Estimates, from a fitted model

# ML-estimated lattice contribution to the thermal conductivity [W m⁻¹ K⁻¹]
EuCoSi 6.8
BeCr2Te8Tl2 0.82
EuAu₃.₆Ge₈Si₁.₄ 1.86
Co₂TbSe₂ 3.69
Pt0.162Be0.648RhP 7.1
Te₀.₉Ge₀.₁Sb₂Ru 1.33
Bi₂Cd₂Yb 1.64
Mg₂DySb₂ 4.06
InCa₃Sb₃ 1.11
GeAlO₃ 33.0
Pr₀.₇₆₅Dy₀.₁₃₅Fe₄Sb₁₂ 1.18
As₁₀Ca₇Zn₈ 2.25
CoTaTe 4.51
Eu₁₄Ge₃As₁₂ 1.66
In₅LaLi₂S₁₀ 1.49
PtSe6Br2 1.67